Properties predicted by machine learning for materials that may not exist (not calculations).

## Ca0.5Pb0.5ZrO3/BiScO3 on Ba0.5Sr0.5Zr0.75Hf0.25O3(001)
an ML model of a dielectric-dependent hybrid+SOC results
remark: this method failed a lab check
valence band lineup (Ca0.5Pb0.5ZrO3 measured from BiScO3): 0.19 eV